Machine-learning estimates, not calculations

According to surrogate r2SCAN+rVV10, Pm-3m MgAg(110) on P21/m ZrTe3(001) has an ideal work of separation (W_sep) of 1 J/m^2.

At the surrogate r2SCAN+rVV10 level, cubic MgPd (100) covered by trigonal Ni2In3 (0001) shows an ideal work of separation (W_sep) of 2.8 J/m^2.

According to surrogate r2SCAN+rVV10, cubic KCl (100) covered by trigonal Ti6O (0001) (remark: this method failed a lab check: work of separation) has an ideal work of separation (W_sep) of 0.5 J/m^2.

According to surrogate r2SCAN+rVV10, I4/mcm Fe2B(001) on Fm-3m Pb(100) has an ideal work of separation (W_sep) of 2.2 J/m^2.

At the surrogate r2SCAN+rVV10 level, rhombohedral LiPb (10-11) covered by cubic V3Sn (100) shows an ideal work of separation (W_sep) of 2.1 J/m^2.

At the surrogate r2SCAN+rVV10 level, Pm-3m YPt3(110) on Fm-3m Ni(111) shows an ideal work of separation (W_sep) of 3.9 J/m^2.

According to surrogate r2SCAN+rVV10, stannite-type Cu2CdSnTe4 (001) covered by hexagonal Sm (0001) (remark: this method failed a lab check: work of separation) has an ideal work of separation (W_sep) of 2 J/m^2.

According to surrogate r2SCAN+rVV10, tetragonal ZrH2 (101) covered by orthorhombic YGe (111) has an ideal work of separation (W_sep) of 1.8 J/m^2.

According to surrogate r2SCAN+rVV10, Pt (111) deposited on YTaO4 (010) (M′-fergusonite type) (remark: this method failed a lab check: a work of adhesion's change between two substrates) has a separation work of 0.9 J/m^2.

According to surrogate r2SCAN+rVV10, Pm-3m ZrRu(100) on Fd-3m Fe3O4(100) has an ideal work of separation (W_sep) of 3.6 J/m^2.

According to surrogate r2SCAN+rVV10, Fm-3m La(111) on Pm-3m VTc(111) has an ideal work of separation (W_sep) of 3.6 J/m^2.

According to surrogate r2SCAN+rVV10, body-centered cubic Li (100) covered by hexagonal TaB2 (0001) has an ideal work of separation (W_sep) of 3.4 J/m^2.